1. Al₀.₅Ga₀.₅As₀.₁₂₅Sb₀.₈₇₅–AlₓGa₁₋ₓSb (x = 0.1875) heterointerface on InP(001): ML-HSE06 + SOC (remark: this method failed a lab check) valence band offset (Al₀.₅Ga₀.₅As₀.₁₂₅Sb₀.₈₇₅ relative to Al₀.₁₈₇₅Ga₀.₈₁₂₅Sb) -0.2 eV
2. InAs0.5Sb0.5/In0.25Al0.75Sb on GaSb(001): ML-HSE06 + SOC (remark: this method failed a lab check) valence band offset (InAs₀.₅Sb₀.₅ relative to In₀.₂₅Al₀.₇₅Sb) 0.1 eV
3. CdS0.8125Se0.1875/GaAs on GaAs0.3125P0.6875(001): ML-HSE06 + SOC (remark: this method failed a lab check) valence band offset (CdS₀.₈₁₂₅Se₀.₁₈₇₅ relative to GaAs) -1.2 eV
4. InₓGa₁₋ₓAs (x = 0.5625)–In₀.₃₁₂₅Al₀.₃₇₅Ga₀.₃₁₂₅P heterointerface on In₀.₆₈₇₅Al₀.₃₁₂₅P(001): ML-HSE06 + SOC (remark: this method failed a lab check) valence band offset (In₀.₅₆₂₅Ga₀.₄₃₇₅As relative to In₀.₃₁₂₅Al₀.₃₇₅Ga₀.₃₁₂₅P) 0.6 eV